Neural-network predictions for possibly hypothetical materials.

With ML-DFT (r2SCAN), we obtain for Ba2BSbO6 (0 0 1) (space group P-1, no. 2) (from the bulk band edges) an ionization energy of 4.90 eV. Calculations on Al0.8125Ga0.1875N/Mg0.125Cd0.125Zn0.75O on ZnO(0001) with ML-HSE06 with spin–orbit coupling (remark: this method failed a lab check) yield a valence band offset of Al0.8125Ga0.1875N with respect to Mg0.125Cd0.125Zn0.75O of -0.32 eV.